# Predictions of a model fitted to DFT (not simulated directly)

Formula; Symmetry; Functional; Electrical resistivity at 300 K [micro-ohm cm]
In-Rh-Cu compound InRh6Cu2; P42/mnm; ML-DFT (r2SCAN); 29.4
Ta4Te3Se2S; P1; ML-DFT (r2SCAN); 141
Cd-Cu-Sn-Au compound CdCu2SnAu; P6/mmm; ML-DFT-PBEsol; 8.7
thallium neodymium telluride TlNd5Te4; I4/m; ML-DFT-PBEsol; 32.6
Pd-Zn compound PdZn4; I4/m; ML-DFT-PBEsol; 6.8
Mo-Ir compound Mo3Ir2; P4/mbm; ML-DFT (r2SCAN); 30.1
cobalt iron nitride CoFeN2; P-4m2; ML-DFT (r2SCAN); 27.6
ordered Hf0.8Ti0.2Zn; P4/mmm; ML-PBEsol + spin-orbit coupling; 42.5
Tb-Co-Ga compound Tb6Co2Ga; Immm; ML-DFT (r2SCAN); 174
Ca-Cu-Pt compound CaCuPt6; C2/m; ML-DFT (r2SCAN); 31.6
NbMgGa2; I4/mmm; ML-DFT (r2SCAN); 14.7
manganese tungsten nitride Mn11W3N14; P-3m1; ML-DFT (r2SCAN); 87
Ga18Fe3Ge7Rh3; P3; ML-DFT (r2SCAN); 112
YBaAl4Ge2; C2221; ML-DFT (r2SCAN); 31.8
Ti-Ag-Au-In compound TiAgAuIn; I-4m2; ML-DFT (r2SCAN); 33.2
Co-Ni-Al compound Co4Ni5Al; Cmmm; ML-DFT (r2SCAN); 5.2
lithium copper antimonide LiCuSb; F-43m; ML-DFT-PBEsol; 7.6
aluminum boride AlB6; Pm-3m; ML-DFT (r2SCAN); 19.0
WZn2; P63/mmc; ML-DFT (r2SCAN); 34.1
TiTa2Hf2YSi4; I4/mmm; ML-DFT (r2SCAN); 38.4
Ag-Hg-Sn compound Ag8Hg2Sn; R-3m; ML-DFT (r2SCAN); 9.6
Mo2Bi4Ni3Y6O13; R3m; ML-DFT (r2SCAN); 37.6
Y2Hf3GeB8; P-6m2; ML-DFT (r2SCAN); 16.3
gold hafnium nitride AuHfN; I4/mmm; ML-DFT-PBEsol; 17.3
Mg-Zn-Ag compound Mg2Zn2Ag; Cmmm; ML-DFT (r2SCAN); 6.6
yttrium silicide YSi2; P4/nmm; ML-PBEsol + spin-orbit coupling; 25.2
Fe5SiGa2; I4/mcm; ML-DFT-PBEsol; 47
nickel ruthenium antimonide Ni3RuSb3; Cmcm; ML-PBEsol + spin-orbit coupling; 34.8
silver palladium telluride AgPdTe3; P-1; ML-DFT (r2SCAN); 81
Ca-Ag compound CaAg2; P6/mmm; ML-DFT (r2SCAN); 6.5
L21 AlNi2Sc; -; ML-DFT (r2SCAN); 13.1
ordered CeGaSn0.5Ge0.5; P63; ML-DFT (r2SCAN); 83